Values estimated by a neural network (not first-principles results).

At the ML-r2SCAN level, lithium tetrafluoroaurate (LiAuF₄) (I4/mcm) shows a r²SCAN energy gap without spin-orbit interaction of 2.50 eV. At the ML-r2SCAN level, Cs3Mg2BeBr9 (P-3m1) shows a r²SCAN energy gap without spin-orbit interaction of 4.29 eV. At the ML-r2SCAN level, K₅AgO₂Te (P4/mmm) shows a r²SCAN energy gap without spin-orbit interaction of 1.79 eV. According to ML-r2SCAN, ScOsO₄ (P2/c) has a r²SCAN energy gap without spin-orbit interaction of 1.00 eV.